Estimates for ideal, clean interfaces

* Pm-3m TiRu(100) on P3121 IrGe4(10-11): ML-estimated r²SCAN+rVV10 work of separation 4.15 J/m²
* Pd(111) covered by CoGe(110): ML-estimated r²SCAN+rVV10 work of separation 3.7 J/m²